Estimated by a model fitted to DFT

According to ML-estimated r2SCAN+rVV10, a film of tetragonal NbTe$_{4}$(100) on antiperovskite Ti$_{3}$InN(100) has a W$_{sep}$ of 1.9 J/m2.

According to ML-estimated r2SCAN+rVV10, a film of perovskite GdScO$_{3}$(001) on tetragonal InGaP$_{2}$(112) [zincblende (110)] has a W$_{sep}$ of 1.5 J/m2.

According to ML-estimated r2SCAN+rVV10, a film of rhombohedral PtTe(0001) on trigonal MgBe$_{2}$N$_{2}$(10$\bar{1}$1) (remark: this method failed a lab check: work of separation) has a W$_{sep}$ of 0.5 J/m2.

According to ML-estimated r2SCAN+rVV10, a film of hexagonal PbI$_{2}$(0001) [4H polytype] on trigonal CaMg$_{2}$N$_{2}$(0001) has a W$_{sep}$ of 0.3 J/m2.

At the ML-estimated r2SCAN+rVV10 level, P63/mmc Hf(0001) on Pmmn Cu3Sn(001) shows a W$_{sep}$ of 3.3 J/m2.

According to ML-estimated r2SCAN+rVV10, a film of cubic YNiBi(100) on anti-Ruddlesden–Popper Ca$_{4}$Bi$_{2}$O(001) has a W$_{sep}$ of 1.5 J/m2.

According to ML-estimated r2SCAN+rVV10, R-3m GaGeTe(0001) on P-3m1 Mg3Sb2(10-11) has a W$_{sep}$ of 0.3 J/m2.

At the ML-estimated r2SCAN+rVV10 level, a film of MAX-phase V$_{2}$GaC(0001) on tetragonal FePt(001) shows a W$_{sep}$ of 5.6 J/m2.

At the ML-estimated r2SCAN+rVV10 level, the NiAl(110)–rock salt-structured HfC(110) interface (remark: this method has passed no lab check, and failed one on pairs that react) shows a W$_{sep}$ of 3.7 J/m2.

According to ML-estimated r2SCAN+rVV10, a film of cubic LaRh$_{2}$(110) on tetragonal Pt$_{3}$Ge(112) has a W$_{sep}$ of 4.2 J/m2.

At the ML-estimated r2SCAN+rVV10 level, a film of rock-salt ErAs(100) on hexagonal Tc(0001) shows a W$_{sep}$ of 2.5 J/m2.

According to ML-estimated r2SCAN+rVV10, a film of cubic TaC(100) on hexagonal K$_{3}$Bi(0001) (remark: this method failed a lab check: work of separation) has a W$_{sep}$ of 0.5 J/m2.